ML estimates for known or invented materials (not first-principles results):

- tetragonal InRu5Ta4 (space group P4/mmm): ML-r2SCAN unscreened plasma energy of free electrons 3.85 eV